Using WMgO<sub>2</sub>? Its ML-estimated room-temperature thermal conductivity is 8.4 W/(m K).